A machine-learned model estimated all of the following values to approximate the stated functional; they are not calculations or measurements. Some random noise has been added.

For a system consisting of Ir2Si on Si(110) with Bi on a host lattice site at the interface (remark: an idealized interface), the ML-estimated r2SCAN bulk-to-interface transfer energy (dopant energy at the best interface site minus that in the semiconductor) is -1.53 eV.
Here the neutral-state binding energy for a defect pair in wurtzite ZnO with Ni at a site normally held by Zn next to substitutional Sb on the O site is given by ML-estimated HSE06 as 3.60 eV.
The ML-estimated HSE06 number for the binding energy (cost of moving the two defects far apart, all species neutral) of a single Fe interstitial immediately neighbouring the Sc interstitial in bixbyite In2O3 is -0.3 eV.
We report the ML-estimated r2SCAN+rVV10 relaxed film-substrate work of separation for Pb(111) bonded to AlF3(01-12) (rhombohedral trifluoride structure) with 7.3e14 H atoms per square centimetre in between (remark: this method failed a lab check: a work of adhesion's change between two substrates) as 0.36 J/m2.
At the ML-estimated HSE06 level, the binding energy (drop in energy from two distant neutral defects to one neutral pair) for the nearest-neighbour configuration of Hf on a host lattice site and a substitutional B atom in germanium is 0.7 eV.
Modelling Sn occupying one Si site located at the Si(110)/Yb boundary (remark: an idealized interface) with ML-estimated r2SCAN, one finds that the dopant segregation energy (best interface site relative to the semiconductor interior, negative if the interface is preferred) is about -0.7 eV.
